Estimated by a model fitted to DFT

ML-r²SCAN+rVV10 gives the TaN-terminated TaN(11−21) (ε-TaN structure)/TiAl(101) interface (remark: this method has passed no lab check, and failed one on pairs that react) a work of separation (WoS) of 3.24 J m-2.
ML-r²SCAN+rVV10 predicts that cubic LaCd(100) covered by hexagonal Hf5Al3N(10-10) has a work of interfacial separation of 2.35 J m-2.
ML-r²SCAN+rVV10 predicts that rock-salt KI(100) covered by orthorhombic InGaN2(010) [wurtzite (10-10)] has a work of interfacial separation of 0.43 J m-2.
ML-r²SCAN+rVV10 predicts that trigonal ZrTe2(0001) covered by cubic Co2MnGa(110) has a work of interfacial separation of 1.07 J m-2.
ML-r²SCAN+rVV10 gives hexagonal K3Bi(10-10) covered by cubic Ir(100) (remark: this method failed a lab check: work of separation) a work of interfacial separation of 1.73 J m-2.
ML-r²SCAN+rVV10 gives Immm K2PtS2(011) on Fm-3m LiI(110) a work of interfacial separation of 0.3 J m-2.
ML-r²SCAN+rVV10 predicts that P-6m2 MoP(0001) on Fm-3m TaC(100) has a work of interfacial separation of 3.94 J m-2.
ML-r²SCAN+rVV10 gives orthorhombic ZrPtGe(100) covered by cubic LaRu2(100) a work of interfacial separation of 3.68 J m-2.
ML-r²SCAN+rVV10 gives cubic MgSe2(100) covered by B2 HoRh(100) (remark: this method failed a lab check: work of separation) a work of interfacial separation of 2.89 J m-2.
ML-r²SCAN+rVV10 gives Fm-3m ZrC(100) on P4/mmm FePt(101) a work of interfacial separation of 2.45 J m-2.
ML-r²SCAN+rVV10 gives zircon-type HfSiO4(101) covered by cubic HfN(100) (remark: this method failed a lab check: work of separation) a work of interfacial separation of 1.84 J m-2.
ML-r²SCAN+rVV10 gives Im-3m Cs(100) on F-43m InP(100) (remark: this method failed a lab check: work of separation) a work of interfacial separation of 0.91 J m-2.
ML-r²SCAN+rVV10 predicts that cubic Ni3Ge(111) covered by hcp Os(10-10) has a work of interfacial separation of 4.79 J m-2.
ML-r²SCAN+rVV10 gives L12 Ni3Si(111) covered by α-Ti3AlC2(0001) a work of interfacial separation of 4.66 J m-2.
ML-r²SCAN+rVV10 predicts that antiperovskite Ti3AlN(100) covered by α-V3S(110) has a work of interfacial separation of 3 J m-2.
ML-r²SCAN+rVV10 predicts that F-43m TbNiSb(110) on F-43m SiC(100) has a work of interfacial separation of 3.47 J m-2.
ML-r²SCAN+rVV10 gives trigonal La2O2Se(0001) covered by cubic VN(100) (remark: this method failed a lab check: work of separation) a work of interfacial separation of 1.11 J m-2.
ML-r²SCAN+rVV10 predicts that Im-3m Li(100) on P43212 Y2Ge2O7(001) (remark: this method failed a lab check: work of separation) has a work of interfacial separation of 1.23 J m-2.
ML-r²SCAN+rVV10 predicts that hexagonal Ti2AlC(0001) covered by tetragonal FePt(101) has a work of interfacial separation of 4.76 J m-2.
ML-r²SCAN+rVV10 gives orthorhombic Ca3SiO(001) covered by bcc Li(110) (remark: this method failed a lab check: work of separation) a work of interfacial separation of 0.81 J m-2.
ML-r²SCAN+rVV10 predicts that hexagonal Ta2AlC(0001) covered by cubic LaSe(100) has a work of interfacial separation of 2.05 J m-2.
ML-r²SCAN+rVV10 predicts that rhombohedral Ca2PI(0001) covered by hexagonal Ru(0001) (remark: this method failed a lab check: work of separation) has a work of interfacial separation of 0.78 J m-2.
ML-r²SCAN+rVV10 predicts that cubic RuAl(110) covered by tetragonal TiAl3(112) has a work of interfacial separation of 4.48 J m-2.
ML-r²SCAN+rVV10 gives the TeO2(101) (paratellurite type)/Tl(0001) interface (remark: this method failed a lab check: a work of adhesion's change between two substrates) a work of separation (WoS) of 0.43 J m-2.
ML-r²SCAN+rVV10 predicts that Immm V3B4(110) on P-4m2 InGaP2(100) [zincblende (110)] (remark: this method failed a lab check: work of separation) has a work of interfacial separation of 1.95 J m-2.
ML-r²SCAN+rVV10 gives cubic HoTl(110) covered by fcc Au(111) a work of interfacial separation of 2.53 J m-2.
ML-r²SCAN+rVV10 predicts that the Bi2O3(010) (bismite type)/TiN(001) interface (remark: this method failed a lab check: a work of adhesion's change between two substrates) has a work of separation (WoS) of 0.85 J m-2.
ML-r²SCAN+rVV10 predicts that Cmcm TaB(001) on R-3m Bi(01-12) has a work of interfacial separation of 2.22 J m-2.
ML-r²SCAN+rVV10 gives orthorhombic BiInO3(100) covered by fcc Pt(100) (remark: this method failed a lab check: work of separation) a work of interfacial separation of 1.74 J m-2.
ML-r²SCAN+rVV10 gives tetragonal BaAu2O4(100) covered by orthorhombic ZnSiN2(100) a work of interfacial separation of 2.09 J m-2.
ML-r²SCAN+rVV10 gives I41md NbAs(103) on Cmcm YGe(010) a work of interfacial separation of 1.91 J m-2.
ML-r²SCAN+rVV10 predicts that Pd(111) on BaO-ended BaTiO3(001) (cubic perovskite structure) (remark: this method failed a lab check: a work of adhesion's change between two substrates) has a work of separation (WoS) of 0.89 J m-2.